Approximate values: calculated results with some random noise added.

Next is the (Y$_{Zr}$–Cl$_{O}$) defect complex in baddeleyite (ZrO$_2$), where approximate PBE0 puts the binding energy (positive if they attract) (Cl_O(+1) + Y_Zr(-1) → Cl_O–Y_Zr(0)) at 0.6 eV.
Note that the approximate r2SCAN meta-GGA binding energy (positive if they attract) (v_O(+2) + v_Zn(-2) → v_O–v_Zn(0)) for a vacancy of O next to a vacancy of Zn in InGaZnO4 (P2/m, an ordered alloy) is 2.0 eV.
The approximate r2SCAN meta-GGA binding energy (positive if they attract) (Si_As(-1) + v_B(0) → Si_As–v_B(-1)) for the (V$_{B}$–Si$_{As}$) defect complex in cubic BAs is 0.4 eV.
If you need the binding energy (positive if they attract) (Si_Hf(0) + v_Hf(-4) → Si_Hf–v_Hf(-4)) for the (V$_{Hf}$–Si$_{Hf}$) defect complex in zircon-type HfSiO$_4$ (remark: Si_Hf–v_Hf(-4) may not be converged; v_Hf(-4) may not be converged), approximate PBE0 gives 3.1 eV.
Question: For the (V$_{O}$–Li$_{Zn}$) defect complex in ZnGaInO$_4$ (P2/m, monoclinic, alloy in an ordered configuration), what is the binding energy (positive if they attract) (Fermi level at the conduction band's bottom) in approximate HSE06 hybrid DFT? Answer: about 0.09 eV.
The approximate r2SCAN meta-GGA number for the binding energy (positive if they attract) (Be_Ga(-1) + Hf_Ga(+1) → Be_Ga–Hf_Ga(0)) of the (Hf$_{Ga}$–Be$_{Ga}$) defect complex in β-Ga$_2$O$_3$ (C2/m, monoclinic) is about 0.44 eV.
For the (Hf$_{Zr}$–Ca$_{Zr}$) defect complex in monoclinic ZrO$_2$ (P2$_1$/c, monoclinic) (remark: the host may rearrange around Ca_Zr–Hf_Zr(0); the host may rearrange around Ca_Zr(0)), the approximate PBE0 binding energy (positive if they attract) (Ca_Zr(0) + Hf_Zr(0) → Ca_Zr–Hf_Zr(0)) is about 0.19 eV.
Within approximate PBE0, the binding energy (positive if they attract) (C_Si(0) + v_O(+2) → C_Si–v_O(+2)) for the (V$_{O}$–C$_{Si}$) defect complex in quartz (SiO$_2$) (P3$_2$21, trigonal) (remark: C_Si–v_O(+2) may not be converged) comes to 3.3 eV.
When the (Te$_{Si}$–B$_{Si}$) defect complex in diamond cubic Si is treated with approximate HSE06 hybrid DFT, the binding energy (positive if they attract) (Fermi level at the conduction band's bottom) is about 0.7 eV.
The binding energy (positive if they attract) (W_Hf(0) + v_Zr(-4) → W_Hf–v_Zr(-4)) obtained with approximate r2SCAN meta-GGA for W on Hf's site next to a vacancy of Zr in HfZrO4 (Pc, an ordered alloy) (remark: v_Zr can rearrange into a lower defect; a level of W_Hf–v_Zr may be missing) is about 0.32 eV.
